Machine-learning estimates, not calculations

LaH2(111)/BaSnO3(100) by ML-r2SCAN+rVV10 (remark: this method failed a lab check: work of separation) -> work of interfacial separation 2.7 J/m^2
Fm-3m TiC(100) on P63/mmc LiO(0001) by ML-r2SCAN+rVV10 (remark: this method failed a lab check: work of separation) -> work of interfacial separation 1.1 J/m^2